Surrogate-model predictions for possibly hypothetical materials (not simulated directly):

| Crystal | Space group | Method | Result |
|---|---|---|---|
| PI2F6 | P-1 | ML-r²SCAN+rVV10 shifted to the HSE06 gap | RI (long-wavelength limit) 1.92 |
| LaScMgGa | F4̄3m, #216 | ML-r²SCAN | solar absorptance αs (opaque) 42.3 % |
| SrRuZnGe₂ | I4̄m2, #119 | ML-r²SCAN | ε″ (interband, 5 eV) 7.80 |
| ZnTl2Te4 | I-4 | ML-r²SCAN and r²SCAN+rVV10 | electronic polarisability 45.7 Å³ per formula unit |